Surrogate-model predictions for materials that may not exist (not first-principles results)

We ran ML-r²SCAN on tetragonal NbPdZr in P4/nmm and found that its incompressibility is 153 GPa. When Dy3Rh2Zn9 in Immm is calculated with ML-r²SCAN, the incompressibility is 98 GPa. We ran ML-r²SCAN on amorphous Cu60Al29Zr11 oxide (remark: a learned potential made the glass) and found that its ε<sub>s</sub> is 13. We ran ML-r²SCAN+rVV10 on monoclinic C<sub>6</sub>H<sub>8</sub>Zn<sub>2</sub>F<sub>6</sub>N<sub>4</sub> in C2/c and found that its electron effective mass m* is 7 m0. We ran ML-r²SCAN with HSE06's shift on amorphous Hf57Sr43 oxide (remark: a learned potential made the glass; this method failed a lab check) and found that its estimated Tauc-plot optical bandgap is 5.4 eV. When a (103)-oriented surface of tetragonal BaCaCl<sub>2</sub>H<sub>4</sub>Sr in P4/nmm is calculated with ML-r²SCAN, the E<sub>surf</sub> is 0.4 J/m^2. We ran ML-r²SCAN+rVV10 with HSE06 band edges on a Pd_Zn center in MnZnCd₆Te₅PdSe₄ in Pcc2 (under the most favorable growth conditions for the defect) (remark: further charges may be stable) and found that its ΔH<sub>f</sub> (E<sub>F</sub> = E<sub>VBM</sub> + E<sub>g</sub>/2) is 0.9 eV. We ran ML-r²SCAN on a (301)-oriented surface of orthorhombic Ce<sub>2</sub>Ga<sub>3</sub> in Fdd2 and found that its E<sub>surf</sub> is 1.1 J/m^2. We ran ML-r²SCAN on hexagonal Fe<sub>6</sub>Ge<sub>6</sub>V in P6/mmm and found that its incompressibility is 137 GPa. We ran ML-r²SCAN on monoclinic BiCu<sub>3</sub>Ir<sub>2</sub>Ni<sub>4</sub>Pd<sub>6</sub> in Cm and found that its incompressibility is 185 GPa. When tetragonal AuMo<sub>4</sub>V<sub>5</sub> in P4/mmm is calculated with ML-r²SCAN, the formation energy from the elements is -0.1 eV atom⁻¹. When monolayer GaTe supported on Ru(10-10) is calculated with ML-r²SCAN+rVV10 with HSE06 band edges (remark: this method failed a lab check), the Φ<sub>Bn</sub> is 0.8 eV.